Output of a DFT surrogate for known or invented materials (not calculations):

When FrSc(SeO4)2 [P-3, No. 147] is calculated with ML-GW (G₀W₀@r2SCAN), the estimated band-gap energy is 7.72 eV.
We ran ML-r2SCAN on a-SiO2–TiO2 (77 mol% SiO2, 23 mol% TiO2) (remark: a learned potential made the glass) and found that its per-atom formation energy is -2.94 eV/atom.
When a-Nb0.59Ge0.41O0.918N0.918 is calculated with ML-r2SCAN+rVV10 (remark: a learned potential made the glass), the elastic modulus is 111 GPa.
When an Al-on-Si substitution (AlSi) in ZnSiAsP [Cc, No. 9] (in the growth that favours it most) is calculated with ML-r2SCAN with HSE06 band edges (remark: further charges may be stable), the defect formation energy E^f for a mid-gap Fermi level is -0.02 eV.